Estimates for ideal, clean interfaces

Formula	Method	Remark	W_sep [J/m²]
Pnma Ru2Si(010) on P-6m2 MoC(10-10)	ML-estimated r²SCAN+rVV10	-	4.61
V3B2(201) grown on NaBr(110)	ML-estimated r²SCAN+rVV10	this method failed a lab check: work of separation	0.9